Formula; Symmetry; Theory; Shear modulus [GPa]
Se5WSi2; P4mm; ML-DFT-PBEsol; 18.0
Ga2InPt8; C2/m; ML-DFT (r2SCAN); 48.3
CuMgB4Se8; R3m; ML-r2SCAN+rVV10; 28.4
GaNi5La12; Immm; ML-DFT (r2SCAN); 12.5
SrCaF4Sn2; R-3m; ML-DFT (r2SCAN); 16.6
chromium uranate; Pbcn; ML-r2SCAN+U; 80
AuCoSc2N; P4/mmm; ML-DFT (r2SCAN); 79
Rh2Pb2O7; P4/mnc; ML-DFT (r2SCAN); 76
BaPbDy2Ga2O8; P-1; ML-DFT (r2SCAN); 47.7
TaPdNiTe2; Pnma; ML-r2SCAN+rVV10; 24.1
Y2Te2Se; R-3m; ML-DFT (r2SCAN); 12.5
Pd4PtIn5; P4/mmm; ML-DFT (r2SCAN); 31.4
Ti6K6S5O10; R-3; ML-DFT (r2SCAN); 23.9
Zn5Mg; P-62m; ML-DFT (r2SCAN); 41.2
CuZrGeNO4; P3m1; ML-DFT (r2SCAN); 57
RuNiBaGe2; I-4m2; ML-DFT (r2SCAN); 43.6
PaMn2O6; Pm; ML-r2SCAN+U; 71
Ga2Fe4B; I4/mcm; ML-DFT (r2SCAN); 61
Ta2Fe4SnSi; P4/mmm; ML-DFT (r2SCAN); 111
Sr8Al2In5Si2Sn5; P2/m; ML-DFT (r2SCAN); 26.2
Ga6Ru12Sr; R-3m; ML-DFT (r2SCAN); 64
PtGaY2; P2_1/m; ML-DFT (r2SCAN); 31.8
Cd5Rh2; Pbam; ML-DFT (r2SCAN); 34.5
SiPN3; Pmn21; ML-r2SCAN+rVV10; 115
NiCaO2; Cmcm; ML-DFT (r2SCAN); 62
TiLu3O6; R-3; ML-r2SCAN+U; 67
Ir3V11Zr2S18; R3; ML-DFT (r2SCAN); 61
Sr3Ge2H2; P2_1/m; ML-DFT (r2SCAN); 23.7
Ag3AuCu2; Cmmm; ML-DFT (r2SCAN); 33.3
MgLi2H4; P4_122; ML-r2SCAN+rVV10; 28.9
Al3YN4; P-3c1; ML-DFT (r2SCAN); 100
Pt3IrGe4; Pm; ML-DFT (r2SCAN); 72